{"formula": "Li4PbTiO6", "sg": "C2", "xc": "ML-r2SCAN", "predicted least direct gap with spin-orbit coupling [eV]": 3.14}
{"formula": "CaMgGe2P4", "sg": "I-4", "xc": "ML-r²SCAN+rVV10", "predicted least direct gap with spin-orbit coupling [eV]": 1.54}
{"formula": "Ag2NiZn2Li4Br3Cl9", "sg": "R3m", "xc": "ML-r²SCAN+rVV10", "predicted least direct gap with spin-orbit coupling [eV]": 1.79}
{"formula": "Cr3Gd2O12", "sg": "P-1", "xc": "ML-r2SCAN", "predicted least direct gap with spin-orbit coupling [eV]": 2.51}
{"formula": "PuPbTl2Br8", "sg": "P2/m", "xc": "ML-r²SCAN+rVV10", "predicted least direct gap with spin-orbit coupling [eV]": 0.36}
{"formula": "KAl2Ag3SF8", "sg": "Cmmm", "xc": "ML-r2SCAN", "predicted least direct gap with spin-orbit coupling [eV]": 2.37}
{"formula": "RbGe2SbS4", "sg": "I-42m", "xc": "ML-HSE06", "predicted least direct gap with spin-orbit coupling [eV]": 1.97}
{"formula": "NpPaMn2O8", "sg": "Cmmm", "xc": "ML-HSE06", "predicted least direct gap with spin-orbit coupling [eV]": 1.77}